crystal	theory	unrelaxed work of separation [J/m²]
1L-MoSSe (S side down) in contact with Mo (110)	ML-r2SCAN+rVV10	2.0